Machine-learning estimates, not calculations

Compound, Theory, Remark, W_sep [J m⁻²]
InTe(100) (Fm-3m)/Ag2BaGeS4(001) (I-42m) interface, estimated r2SCAN+rVV10, this method failed a lab check: work of separation, 0.4
R-3m NaHoS2(10-14) on Fm-3m KF(100), estimated r2SCAN+rVV10, -, 0.4
Th(111) (Fm-3m)/V(110) (Im-3m) interface, estimated r2SCAN+rVV10, -, 3.3
Fm-3m PtIn2(111) on R-3m RbDyS2(10-11), estimated r2SCAN+rVV10, this method failed a lab check: work of separation, 0.7
ScGe(111) (Cmcm)/Rh(111) (Fm-3m) interface, estimated r2SCAN+rVV10, -, 3.8
Zn2PN3(100) (Cmc2_1)/WS2(0001) (P6_3/mmc) interface, estimated r2SCAN+rVV10, -, 0.4
Cu6Sn5(100) (C2/c)/PdTe(10-10) (P6_3/mmc) interface, estimated r2SCAN+rVV10, -, 1.3
MoP(10-11) (P-6m2)/PdCoO2(01-12) (R-3m) interface, estimated r2SCAN+rVV10, -, 2.5
V3Sn(111) (Pm-3n)/K2PdCl6(111) (Fm-3m) interface, estimated r2SCAN+rVV10, this method failed a lab check: work of separation, 2.3
P6/mmm ThNi2(10-10) on Pm-3m ZrRh3(111), estimated r2SCAN+rVV10, -, 4
Ti3Al(10-10) (P6_3/mmc)/FePt(101) (P4/mmm) interface, estimated r2SCAN+rVV10, -, 4.8
Rh(111) (Fm-3m)/CuRhO2(11-20) (R-3m) interface, estimated r2SCAN+rVV10, this method failed a lab check: work of separation, 2.8
In(001) (I4/mmm)/Hf2Ge(211) (I4/mcm) interface, estimated r2SCAN+rVV10, -, 2.2
Cu3Sn(100) (Pmmn)/Ir3Si(101) (I4/mcm) interface, estimated r2SCAN+rVV10, -, 3.6
Im-3m Na(110) on R-3m Bi2Te3(0001), estimated r2SCAN+rVV10, this method failed a lab check: work of separation, 0.8
Li(110) bonded to rock salt-structured ZrC(110), estimated r2SCAN+rVV10, "this method has passed no lab check, and failed one on pairs that react", 2.3
InTe(100) (Fm-3m)/ZrB2(10-11) (P6/mmm) interface, estimated r2SCAN+rVV10, -, 1.5
Fm-3m Cu(111) on Fm-3m Li3Sb(111), estimated r2SCAN+rVV10, this method failed a lab check: work of separation, 1.2
YSi2(001) (I4_1/amd)/Rb2CaH4(001) (I4/mmm) interface, estimated r2SCAN+rVV10, this method failed a lab check: work of separation, 0.4
SrHg(110) (Pm-3m)/Cu(100) (Fm-3m) interface, estimated r2SCAN+rVV10, -, 2.1
Fm-3m ScSe(100) on Pm-3m ScF3(110), estimated r2SCAN+rVV10, this method failed a lab check: work of separation, 0.8
Co(0001) (P6_3/mmc)/LaPb3(100) (Pm-3m) interface, estimated r2SCAN+rVV10, -, 2.5
BaO(100) (Fm-3m)/AgScSe2(10-12) (P-3m1) interface, estimated r2SCAN+rVV10, -, 0.9
RbSmS2(10-14) (R-3m)/SrF2(110) (Fm-3m) interface, estimated r2SCAN+rVV10, -, 0.7